| compound | space group | case | functional | tensile surface stress τ averaged over in-plane directions [N/m] |
|---|---|---|---|---|
| orthorhombic TiMoSi$_4$ | No. 59 | (100) surface plane | ML-r²SCAN | 1.78 |
| orthorhombic Y$_2$TeSe$_2$ | No. 71 | (001) surface plane | ML-r²SCAN+rVV10 | -0.01 |
| tetragonal Pd$_7$GaAs$_2$ | No. 139 | (114) surface plane | ML-r²SCAN | 1.47 |
| monoclinic GeSiTe$_2$Se$_2$ | No. 5 | (132) surface plane | ML-r²SCAN+rVV10 | 0.23 |
| orthorhombic C$_3$H$_9$N$_3$O$_2$ | No. 19 | (310) surface plane | ML-r²SCAN | 0.07 |
| trigonal AcSnSbO$_6$ | No. 163 | (10$\bar{1}$3) surface plane | ML-r²SCAN | 0.88 |
| tetragonal TiRu$_4$In$_3$ | No. 139 | (112) surface plane | ML-r²SCAN | 2.53 |
| monoclinic Er$_2$SiO$_4$S | No. 8 | (010) surface plane | ML-r²SCAN | 0.83 |
| orthorhombic In$_2$SiS$_4$ | No. 62 | (110) surface plane | ML-r²SCAN | 0.45 |
| tetragonal dysprosium cobalt boride (DyCo2B2) | I4/mmm, no. 139 | (100)-oriented surface | ML-r²SCAN | 1.13 |
| hexagonal Ti$_3$Sn | No. 194 | (10$\bar{1}$1) surface plane | ML-r²SCAN | 1.46 |
| orthorhombic LaCoSi | No. 62 | (101) surface plane | ML-r²SCAN | 1.54 |
| tetragonal NiAg$_5$ | No. 123 | (103) surface plane | ML-r²SCAN | 1.21 |
| tetragonal Mg$_2$Zn$_3$SeTe$_4$ | No. 119 | (100) surface plane | ML-r²SCAN | 0.26 |
| tetragonal Cr$_2$BIn | No. 123 | (100) surface plane | ML-r²SCAN | 0.75 |
| cubic Hf$_3$Sb | No. 223 | (211) surface plane | ML-r²SCAN | 1.71 |